Source of all values: a machine-learned model estimating the named method's output, not calculations or measurements. Some random noise has been added.

The entry for an interstitial lithium atom in the interfacial region of WGe₂/Si(111) (remark: an idealized interface) records the ML-predicted DFT (r2SCAN) segregation energy as -0.3 eV.
[ML-predicted hybrid DFT (HSE06)] The Eb (neutral pair from neutral constituents, positive means attraction) for the v_Ge–Fe_Si center in zinc-blende Si0.5Ge0.5 (ordered arrangement of the alloy atoms) is 1.78 eV.
ML-predicted DFT (r2SCAN) interfacial dopant segregation energy for an interstitial niobium atom located at the Si(111)/Ir₂Si boundary (remark: an idealized interface): -2.7 eV.
Applied to Cl on O's site next to interstitial B in ceria (CeO2) (Fm-3m), ML-predicted hybrid DFT (HSE06) gives the E_bind (neutral pair from neutral constituents, energy released on pairing) as 0.0 eV.
We report the ML-predicted r2SCAN+rVV10 relaxed work of separation (cost per unit area of detaching the film, with the impurity on the more favourable face) for TiO2-terminated SrTiO₃(001) covered first with manganese at an areal density of 11.9 nm^-2 and then with Cu(111) (remark: this method failed a lab check: a work of adhesion's change between two substrates) as 2.5 J/m^2.
The ML-predicted DFT (r2SCAN) prediction for the work of adhesion (energy per area to part the interface into relaxed surfaces, leaving the impurity where the energy is lower) of Al(111)/LiF(001) with an amount of oxygen equivalent to 1/3 ML between film and substrate (remark: not checked against measurements) is about 0.2 J/m^2.
This section concerns aluminum at a site normally held by Si at the plane of contact between Ca and Si(110) (remark: an idealized interface), whose segregation energy (minimum dopant energy over interface sites minus its energy within the semiconductor) in ML-predicted DFT (r2SCAN) is -0.87 eV.
Property: relaxed interfacial work of separation; system: Hf-terminated SrHfO₃(010) coated with Ni(111), with zirconium at a coverage of 0.55 ML at the boundary (remark: not checked against measurements); ML-predicted DFT (r2SCAN) value: 1.8 J/m^2.
Applied to the Pd(001)/VB(101) interface with 1/3 ML of hydrogen (remark: not checked against measurements), ML-predicted DFT (r2SCAN) gives the film-substrate work of separation (including relaxation, with the impurity remaining on the surface where it is more stable) as 3.4 J/m^2.
Next is Al_{Sr}–Cl_{O} in antiferrodistortive TiSrO₃, where ML-predicted hybrid DFT (HSE06) puts the binding energy E_b (neutral pair from neutral constituents, positive if bound) at 1.53 eV.
The pairing energy (positive = bound) for neutral pair from neutral constituents obtained with ML-predicted hybrid DFT (HSE06) for the (Pt_{i} + Br_{O}) complex in rhombohedral AlLaO3 (R-3c) is 0.4 eV.
